Estimates, from a fitted model

Columns: ML-estimated Young's modulus E [GPa]; ML-estimated Debye temperature [K]; ML-estimated enthalpy of formation [eV/atom]; ML-estimated total thermal conductivity [W/(m K)]
Cr3 La4 O30 Se6 V3 is 89 360 -2.19 1.57
Ca1 Fe2 Ga1 P3 is 125 390 -0.69 3.70
Ti₀.₅Zr₀.₅B₂ is 547 1000 -1.08 106
Al1 Au5 is 66 150 -0.16 46.1
Li₂CH₆Sb₀.₉₇Ge₀.₀₃ is 22.8 280 -0.18 2.08
Al1 Mn2 O2 is 173 520 -2.08 6.3
H1 N1 O3 is 20.3 280 -0.43 2.07
Ta0.98Gd0.02C0.94 is 493 580 -0.74 43.0
Cu1.92O0.78N0.27F0.03 is 55 240 -0.34 2.75
Sc2W2O9 is 169 440 -2.91 4.67
Zr2.3Ni2Sn0.7 is 163 330 -0.59 10.9
Cr1 Cu1 is 175 430 0.10 53
TaMn2SbO8 is 217 500 -2.24 3.93
Zr4AlN3 is 272 540 -1.58 10.5
Fm-3m Ti₀.₈V₀.₂C is 469 910 -0.88 31.6
Ti₀.₁Nb₀.₉FeSb is 217 380 -0.34 9.6